Machine-learning estimates, not calculations

ML-estimated r2SCAN+rVV10 predicts that Cmc2_1 Si2N2O (110) with a Pm-3m YAg (110) overlayer (remark: this method failed a lab check: work of separation) has a W_sep of 2.5 J/m².